# Machine-learning estimates for possibly hypothetical materials (not calculations)

compound, space group, method, remark, maximum zone-center phonon frequency (no LO-TO splitting) [cm-1]
Al(OH)2Cl·2H2O, C2/c, ML-r2SCAN, without LO-TO splitting, 3724